Surrogate-model predictions

When rhombohedral PdCoO₂(0001) grown on tetragonal SnO₂(101) is calculated with ML-r2SCAN+rVV10 (remark: this method failed a lab check: work of separation), the work of separation (WoS) is 3.2 J/m².
We ran ML-r2SCAN+rVV10 on orthorhombic Rh₂S₃(100) grown on cubic KZnF₃(110) and found that its work of separation (WoS) is 0.63 J/m².